Estimated by a model fitted to DFT

| Formula | Method | Remark | Result |
|---|---|---|---|
| LiZnP(110) on top of SiGe(110) | ML-predicted r2SCAN+rVV10 | - | separation work 2.11 J m-2 |
| Nb₂Se(100) on top of Nb₃B₄(001) | ML-predicted r2SCAN+rVV10 | - | separation work 3.25 J m-2 |
| TiC(100) on top of PtCoO₂(112̄0) | ML-predicted r2SCAN+rVV10 | - | separation work 2.1 J m-2 |
| P-3m1 Co2AlSi2(11-20) on Cmce P(010) | ML-predicted r2SCAN+rVV10 | this method failed a lab check: work of separation | separation work 1.51 J m-2 |
| Ir(111) on TiAl-ended Ti3AlN(001) (antiperovskite structure) | ML-predicted r2SCAN+rVV10 | this method has passed no lab check, and failed one on pairs that react | ideal work of separation (W_sep) 5.02 J m-2 |
| CuAu₃(100) on top of TiSb₂(110) | ML-predicted r2SCAN+rVV10 | - | separation work 2.46 J m-2 |
| Pm-3m HfRu(110) on Pm-3m Ti3AlN(110) | ML-predicted r2SCAN+rVV10 | - | separation work 4.2 J m-2 |
| AuZn(110) on top of KF(100) | ML-predicted r2SCAN+rVV10 | this method failed a lab check: work of separation | separation work 0.39 J m-2 |